According to ML-r²SCAN, Pu8C4ON3 in R-3m, rhombohedral has an ε″ (interband, 0.75 eV) of 23.1.
At the ML-r²SCAN level, Y4Al5Cu2AgS9 in F-43m, cubic shows a product of resistivity and mean free path of 74 ×10⁻¹⁶ Ω m².
According to ML-r²SCAN, Zn2Co3 in P-1 has a hyperbolic window width of 0.000 eV.
According to ML-r²SCAN, Ca2ZnAsP in Cmc2_1, orthorhombic has a k²_max (thickness-shear mode) of 12.9 %.
According to ML-r²SCAN, RhTa7Nb7TcO40 in Cm, monoclinic has a volumetric mass density of 5.36 g/cc.
At the ML-r²SCAN level, SrAlPd2Ir in I-4m2, tetragonal shows a L* (CIELAB colour) of 79.3.
According to ML-r2SCAN+rVV10, I4/m Ba2CaWO6 (101) on a R-3 Y6WO12 (01-12) substrate, coincidence cell 2 has a smallest cross-interface atomic separation of 2.16 Å.
At the ML-r²SCAN level, Gd3MnAlS7 in P63 (at 300 K) shows a κph of 1.72 W/m-K.